Machine-learning estimates for possibly hypothetical materials (not calculations).

Calculations on amorphous Ge62Ti38 oxynitride with 39% N with ML-DFT (r2SCAN) (remark: a learned potential made the glass) yield an estimated band gap including tail states of 2.16 eV.
With ML-hybrid DFT (HSE06), we obtain for a-Ga₈Si₅Se₅₄Te₃₃ (remark: a learned potential made the glass) an estimated bandgap energy with band tails omitted of 1.56 eV.
Calculations on amorphous 29.7Al₂O₃–26.6La₂O₃–43.8SrO (mol%) with ML-DFT (r2SCAN) (remark: a learned potential made the glass) yield an estimated band gap including tail states of 3.83 eV.
With ML-r2SCAN+D3, we obtain for a-Ge₂₃Al₁₂Se₄₀Te₂₅ (remark: a learned potential made the glass) an estimated bandgap energy with band tails omitted of 1.35 eV.
Calculations on amorphous Si77Y18Sc5 oxide with ML-DFT (r2SCAN) (remark: a learned potential made the glass) yield an estimated band gap including tail states of 4.73 eV.
Calculations on a-Sb₂₀Si₃₁Ge₁₂Te₁₄Se₂₃ with ML-r2SCAN+D3 (remark: a learned potential made the glass) yield an estimated bandgap energy with band tails omitted of 1.26 eV.
With ML-DFT (r2SCAN), we obtain for a-Si₀.₈Al₀.₂O₁.₄₂₉N₀.₃₁₄ (remark: a learned potential made the glass) an estimated band gap including tail states of 4.09 eV.
Calculations on a-As₁₀Sb₁₄Si₇Se₆₉ with ML-r2SCAN+D3 (remark: a learned potential made the glass) yield an estimated bandgap energy with band tails omitted of 1.53 eV.
With ML-DFT (r2SCAN), we obtain for a-Sr₀.₆₄Si₀.₃₆O₀.₉₂₃N₀.₂₉₁ (remark: a learned potential made the glass) an estimated band gap including tail states of 2.50 eV.
Calculations on amorphous La59Si41 oxide with ML-hybrid DFT (HSE06) (remark: a learned potential made the glass) yield an estimated band gap including tail states of 5.55 eV.
With ML-hybrid DFT (HSE06), we obtain for a-Ge₂₀Se₇₀S₁₀ (remark: a learned potential made the glass) an estimated bandgap energy with band tails omitted of 2.45 eV.
Calculations on amorphous Ge22Si6Se72 with ML-hybrid DFT (HSE06) (remark: a learned potential made the glass) yield an estimated bandgap energy with band tails omitted of 2.43 eV.